1. TaCoIr in P63/mmc: ML-r²SCAN plasma frequency 3.2 eV
2. Ni$_{4}$Mo$_{5}$Ru$_{15}$ intermetallic in P2/c: ML-PBEsol estimated band gap 0.0 eV
3. junction between CaSnO$_{3}$ and Ba$_{0.5}$Pb$_{0.5}$Hf$_{0.5}$Ti$_{0.5}$O$_{3}$ grown on LaScO$_{3}$(001): an ML model of a dielectric-dependent hybrid+SOC (remark: this method failed a lab check) hole barrier from the first layer into the second -1.3 eV
4. CoSi deposited on α-Ga$_{2}$O$_{3}$(0001): ML-r²SCAN with HSE06 band edges (remark: this method failed a lab check) electron barrier 0.5 eV
5. TiH$_{2}$ deposited on 6H-SiC(000$\bar{1}$): ML-r²SCAN with HSE06 band edges (remark: this method failed a lab check) electron barrier 0.4 eV
6. CaMg$_{2}$Rh$_{3}$ intermetallic in P4/mmm: ML-PBEsol shear modulus 48 GPa
7. ordered AlAs$_{0.5}$P$_{0.5}$ in I$\bar{4}$2d: ML-r²SCAN static dielectric constant 10
8. Sc$_{14}$Fe$_{3}$Co$_{54}$ intermetallic in Immm: ML-HSE06 estimated band gap 0.0 eV
9. Ni2Nb3SbO12 in Cmm2, neutral O vacancy, O-rich: ML-r²SCAN+U formation energy 3.3 eV
10. Cr3Ti2SiC in Fd-3m, (311) surface: ML-PBEsol surface energy 3.0 J/m²
11. VB$_{2}$ deposited on c-BN(001): ML-r²SCAN with HSE06 band edges (remark: this method failed a lab check) electron barrier 2.8 eV
12. Y$_{2}$In$_{5}$P$_{5}$ (yttrium indium phosphide) in Pnma, N substitutional on P (N$_\text{P}$), in the growth limit that most favours this defect: ML-r²SCAN+rVV10 with HSE06 band edges (remark: further charges may be stable) formation energy with Fermi level in mid gap 1.6 eV
13. Al in P6$_{3}$/mmc, dilute-limit Cu incorporation: ML-r²SCAN heat of solution from its element 0.0 eV
14. AgBiS$_{2}$ (silver bismuth sulfide) in R$\bar{3}$m, (12$\bar{3}$2) face: an ML model of the study of adsorption in HSE06 (starting from r²SCAN+rVV10's structures) adsorption energy of O by HSE06 2.2 eV
15. BaWO$_{4}$(101) grown on Co$_{2}$Si(100), lattice match 4: ML-r²SCAN+rVV10 (remark: this method failed a lab check) work of separation 1.4 J/m²
16. MnBeCl$_{4}$ (manganese beryllium chloride) in P$\bar{4}$2c: ML-r²SCAN+rVV10 mean electron effective mass 8 electron masses
17. CaAu$_{3}$Ag$_{3}$ intermetallic in Pmmn, (121) face: ML-RPBE adsorption energy of N by RPBE 1.7 eV
18. NbB deposited on InGaP$_{2}$(110): ML-r²SCAN with HSE06 band edges (remark: this method failed a lab check) electron barrier 0.8 eV
19. Yb$_{2}$In intermetallic in Cmcm, (021) face: ML-PBEsol work function 3.1 eV
20. amorphous Si54Mo46 oxide: ML-r²SCAN+rVV10 (remark: a learned potential made the glass) Young's modulus 47 GPa
21. Ca2CdO4 in Imma: ML-r²SCAN+U+rVV10 shear modulus 33 GPa
22. Mg$_{2}$Pd$_{3}$Si (magnesium palladium silicide) in R$\bar{3}$m, (01$\bar{1}$8) face: ML-r²SCAN surface energy 1.4 J/m²
23. monolayer α-In2Se3 (tetrahedral In down) on Ir(111): ML-r²SCAN+rVV10 with HSE06 band edges (remark: this method failed a lab check) electron barrier 0.6 eV
24. BiLaTeO$_{6}$(0001) slab in P$\bar{3}$1c: ML-r²SCAN+rVV10 ionization potential 5.6 eV